Machine-learning estimates, not calculations

trigonal SrMg₂N₂ (0001)/monoclinic Sc₂Si₂O₇ (110) by ML-predicted r²SCAN+rVV10 → W_sep 1 J m-2
Fm-3m PtIn2(110) on P63/mmc VP(10-10) by ML-predicted r²SCAN+rVV10 → W_sep 1.8 J m-2
Pm-3m MgPd(100) on Fm-3m SrO(100) by ML-predicted r²SCAN+rVV10 (remark: this method failed a lab check: work of separation) → W_sep 1.1 J m-2
cubic TiC (100)/hexagonal YCuO₂ (112̄2) by ML-predicted r²SCAN+rVV10 (remark: this method failed a lab check: work of separation) → W_sep 1.3 J m-2
cubic NbO (100)/cubic LuMg (100) by ML-predicted r²SCAN+rVV10 → W_sep 2.6 J m-2
fcc Cu (111)/tetragonal W₂B (101) by ML-predicted r²SCAN+rVV10 → W_sep 3.8 J m-2
tetragonal TiSb₂ (112)/β-DyH₂ (111) by ML-predicted r²SCAN+rVV10 → W_sep 1.7 J m-2
P-3m1 Sc2C(0001) on Pm-3m TiRu(111) by ML-predicted r²SCAN+rVV10 → W_sep 3.5 J m-2
Fm-3m La(110) on R-3m HgIn(11-20) by ML-predicted r²SCAN+rVV10 → W_sep 2.4 J m-2
orthorhombic TiGe₂ (111)/delafossite PtCoO₂ (112̄0) by ML-predicted r²SCAN+rVV10 → W_sep 2.5 J m-2
monoclinic TaSb₂ (001)/orthorhombic Hf₃AlN (001) by ML-predicted r²SCAN+rVV10 → W_sep 2.9 J m-2
hexagonal PtSb (101̄1)/full-Heusler Co₂MnAl (110) by ML-predicted r²SCAN+rVV10 → W_sep 2.8 J m-2
Cmmm Nb5B6(010) on I4/mcm CoSn2(101) by ML-predicted r²SCAN+rVV10 → W_sep 3.3 J m-2
film of Au (001) on anti-rutile-type Ti₂N (110) by ML-predicted r²SCAN+rVV10 (remark: this method has passed no lab check, and failed one on pairs that react) → W_sep 3.6 J m-2
film of CoAl (110) on paratellurite-type TeO₂ (101) by ML-predicted r²SCAN+rVV10 (remark: this method failed a lab check: a work of adhesion's change between two substrates) → W_sep 1.8 J m-2
P42/nmc HgI2(001) on Pnma Sr2Ge(100) by ML-predicted r²SCAN+rVV10 → W_sep 1.5 J m-2